Surrogate-model predictions for materials that may not exist (not simulated directly):

orthorhombic Ca₂GeLa₂ (space group Cmce) by ML-DFT (r2SCAN) -> permittivity at 633 nm (ε1) -4